triclinic gadolinium scandium thallium oxide (GdSc6TlO12) [P1] by ML-r2SCANh → electronic permittivity 4.24
tetragonal intermetallic PtIr6Zn [P4/mmm] by ML-DFT (r2SCAN) → estimated band gap 0.00 eV
orthorhombic yttrium tantalum germanide (Y2Ta3Ge4) [Pnma] by ML-DFT (r2SCAN) → resistivity at 300 K 84 μΩ cm
Bi(0001) coating on MoSi2(001) (molybdenum disilicide structure) by ML-r2SCAN+rVV10 (remark: this method failed a lab check) → work of separation 0.94 J/m²